Estimated by a model fitted to DFT

Q: What does ML-predicted HSE06 give for Hf substituting for Mg with Al substituting for Mg as its nearest neighbour in rock-salt MgO (remark: shallow levels aren't counted)?
A: The +2/+1 charge-state transition energy above the VBM is 5.28 eV.

Q: What does ML-estimated HSE06 give for an interstitial Mn atom immediately neighbouring Al occupying one Ge site in diamond-cubic Ge (Fd-3m)?
A: The binding energy for all-neutral constituents is 1.21 eV.

Q: What does surrogate HSE06 give for As on Mo's site next to Ti on Mo's site in 2H-MoS2?
A: The association energy for As_Mo(-1) + Ti_Mo(-2) → As_Mo–Ti_Mo(-3) is -0.72 eV.

Q: What does surrogate r2SCAN give for vacancy-mediated Sn diffusion in TaN (P-6m2) (WC-type, on N's site, paired with a vacancy of N)?
A: The energy barrier for diffusion (excluding formation) is 5.49 eV.

Task: estimate the estimated HSE06 result for an extra, interstitial hydrogen atom beside zirconium in place of one gallium atom in wurtzite GaN.
Answer: binding energy (positive if they attract) (Fermi level at mid-gap) -0.24 eV

Q: What does ML-predicted HSE06 give for Ti occupying one Al site in the first coordination shell of Fe at a site normally held by Al in α-Al2O3?
A: The binding energy (positive if they attract) (Fe_Al(-2) + Ti_Al(-1) → Fe_Al–Ti_Al(-3)) is -0.43 eV.

Task: estimate the ML-estimated hybrid DFT (HSE06) result for migration of the vanadium interstitial in indium phosphide (F-43m) (zinc-blende, q = +2).
Answer: migration barrier 1.39 eV

Q: What does ML-r2SCAN give for W_Si bound to a nearest-neighbour Si vacancy in charge state +2 in silicon?
A: The rate-limiting migration barrier is 2.04 eV.

Task: estimate the ML-HSE06 result for the V_O-N_i pair in low quartz (SiO2).
Answer: reaction energy gain for v_O(0) + N_i(0) → v_O–N_i(0) 2.31 eV

Q: What does estimated HSE06 hybrid DFT give for a Mn atom occupying a Hf lattice site next to vanadium at an interstitial site in monoclinic HfO2 (P21/c, No. 14) (remark: shallow levels aren't counted)?
A: The (+/0) CTL above the VBM is 2.79 eV.

Task: estimate the ML-predicted r2SCAN result for S-site N with an adjacent S vacancy carrying total charge -1 in zinc-blende ZnS.
Answer: migration barrier 2.64 eV

Task: estimate the ML-HSE06 result for the P-on-O substitution paired with Li substituting for La at nearest-neighbour distance in rhombohedral LaAlO3 (R-3c) (remark: shallow levels aren't counted).
Answer: E_C − ε(+1/-1) 2.78 eV

Q: What does ML-predicted HSE06 give for Lu on Hf's site next to interstitial Cu in HfZrO4 (Pc) (an ordered alloy) (remark: shallow levels aren't counted)?
A: The (0/-2) level measured from the valence band maximum is 4.91 eV.

Task: estimate the estimated HSE06 result for Cl substituting for O adjacent to the Sn_Si substitutional defect in sinoite (Si2N2O) (remark: shallow levels aren't counted).
Answer: +1/-1 ionization level above the VBM 3.71 eV

Task: estimate the surrogate r2SCAN result for Y in interstitial configuration in charge state +3 in SiC (4H).
Answer: migration barrier 2.5 eV

Q: What does surrogate HSE06 give for a complex of the Zr vacancy and an extra, interstitial N atom in baddeleyite (ZrO2)?
A: The defect-pair binding energy for v_Zr(-4) + N_i(+2) → v_Zr–N_i(-2) is 4.12 eV.